Properties predicted by machine learning for possibly hypothetical materials

- V$_{2}$Ga$_{5}$–GaSb(001) interface: ML-r²SCAN with HSE06 band edges (remark: this method failed a lab check) electron injection barrier 0.5 eV